Neural-network predictions for materials that may not exist (not calculations)

Within ML-r2SCAN, CdTi on amorphous ZrO2 (remark: a learned potential made the glass; this method failed a lab check) is found to have an effective metal work function of 3.73 eV.
Ca3Zn on amorphous Al2O3 was studied in ML-r2SCAN (remark: a learned potential made the glass; this method failed a lab check), where its effective metal work function equals 3.27 eV.
the ZrO2–Ag3Ir interface was studied in ML-r2SCAN (remark: a learned potential made the glass; this method failed a lab check), where its effective metal work function equals 4.15 eV.
the HfO2–crystalline FeC interface was studied in ML-r2SCAN (remark: a learned potential made the glass; this method failed a lab check), where its effective metal work function equals 4.52 eV.
largely disordered ScTa on amorphous Al2O3 with 4.5 O/nm² between them was studied in ML-r2SCAN (remark: a learned potential made the glass; this method failed a lab check), where its effective metal work function equals 3.41 eV.
Within ML-r2SCAN, Mn3Co on amorphous ZrO2 (remark: a learned potential made the glass; this method failed a lab check) is found to have an effective metal work function of 4.26 eV.
largely disordered ZrTi on amorphous Al2O3 with 7 O/nm² between them was studied in ML-r2SCAN (remark: a learned potential made the glass; this method failed a lab check), where its effective metal work function equals 3.43 eV.
Within ML-r2SCAN, crystalline MoTiN2 on amorphous HfO2 with 2 O/nm² between them (remark: a learned potential made the glass; this method failed a lab check) is found to have an effective metal work function of 4.58 eV.
the HfO2–crystalline Re3Ni interface, with 2 O/nm² at the interface was studied in ML-r2SCAN (remark: a learned potential made the glass; this method failed a lab check), where its effective metal work function equals 4.50 eV.
Within ML-r2SCAN, the Al2O3–crystalline Hf3NbN4 interface, with 4.5 O/nm² at the interface (remark: a learned potential made the glass; this method failed a lab check) is found to have an effective metal work function of 4.46 eV.
Within ML-r2SCAN, the ZrO2–MgZn interface (remark: a learned potential made the glass; this method failed a lab check) is found to have an effective metal work function of 3.53 eV.
crystalline Ti3AlC4 on amorphous ZrO2 with 4.5 O/nm² between them was studied in ML-r2SCAN (remark: a learned potential made the glass; this method failed a lab check), where its effective metal work function equals 3.62 eV.